Estimated by a model fitted to DFT

{"compound": "Zr₃Si (100)/Ba₂NF (101̄4)", "method": "estimated r2SCAN+rVV10", "remark": "this method failed a lab check: work of separation", "work of separation per unit area [J m⁻²]": 1.86}
{"compound": "PdCu₃ (100)/Na (100)", "method": "estimated r2SCAN+rVV10", "work of separation per unit area [J m⁻²]": 1.45}
{"compound": "ZnGeP₂ (110)/NbRuSb (110)", "method": "estimated r2SCAN+rVV10", "work of separation per unit area [J m⁻²]": 2.12}
{"compound": "bcc W (100)/rhombohedral CuAlO₂ (011̄2)", "method": "estimated r2SCAN+rVV10", "remark": "this method failed a lab check: work of separation", "work of separation per unit area [J m⁻²]": 2.23}
{"compound": "Fm-3m LaMg3(110) on Pm-3n W(110)", "method": "estimated r2SCAN+rVV10", "work of separation per unit area [J m⁻²]": 3.3}
{"compound": "SrSn (001)/Cu₂SiSe₃ (010)", "method": "estimated r2SCAN+rVV10", "remark": "this method failed a lab check: work of separation", "work of separation per unit area [J m⁻²]": 0.98}
{"compound": "Co₂MnGa (110)/ScPt₃ (111)", "method": "estimated r2SCAN+rVV10", "work of separation per unit area [J m⁻²]": 4.01}
{"compound": "TbMg (100)/LaZn (111)", "method": "estimated r2SCAN+rVV10", "work of separation per unit area [J m⁻²]": 2.06}